Estimated by a model fitted to DFT

ML-estimated r²SCAN+rVV10 gives the Pd(110) (Fm-3m)/LaGaO₃(100) (Pnma) interface (remark: this method failed a lab check: work of separation) a work of separation of 1.6 J/m2.
ML-estimated r²SCAN+rVV10 gives the HfSe₂(0001) (P-3m1)/Sr₃GaN₃(0001) (P6₃/m) interface a work of separation of 0.5 J/m2.
ML-estimated r²SCAN+rVV10 predicts that the La₂O₂Se(01-11) (P-3m1)/ZnSe(110) (F-43m) interface has a work of separation of 0.5 J/m2.
ML-estimated r²SCAN+rVV10 gives the Ti₃SiC₂(0001) (P6₃/mmc)/Na₂S(110) (Fm-3m) interface (remark: this method failed a lab check: work of separation) a work of separation of 1.5 J/m2.
ML-estimated r²SCAN+rVV10 predicts that Fddd TiSi2(111) on Imma BaAg2(011) has a work of separation of 1.5 J/m2.
ML-estimated r²SCAN+rVV10 predicts that the ZrN(100) (Fm-3m)/BeO(11-20) (P6₃mc) interface (remark: this method failed a lab check: work of separation) has a work of separation of 2.3 J/m2.
ML-estimated r²SCAN+rVV10 predicts that the interface between Li(110) and α-MoB-type WB(112) (remark: this method has passed no lab check, and failed one on pairs that react) has a work of separation of 2.4 J/m2.
ML-estimated r²SCAN+rVV10 gives I41/amd HfSiO4(100) on Pnma SrY2O4(100) a work of separation of 1.2 J/m2.
ML-estimated r²SCAN+rVV10 gives Fd-3m ZrW2(110) on Fm-3m GeTe(100) (remark: this method failed a lab check: work of separation) a work of separation of 3.4 J/m2.
ML-estimated r²SCAN+rVV10 gives the LaS(100) (Fm-3m)/ZnAl₂Te₄(100) (I-4) interface (remark: this method failed a lab check: work of separation) a work of separation of 0.8 J/m2.
ML-estimated r²SCAN+rVV10 gives the ZrO₂(001) (P4₂/nmc)/MgGeP₂(001) (I-42d) interface a work of separation of 1.2 J/m2.
ML-estimated r²SCAN+rVV10 gives the CuCrO₂(11-20) (R-3m)/BaTe₂(112) (I4/mcm) interface a work of separation of 0.9 J/m2.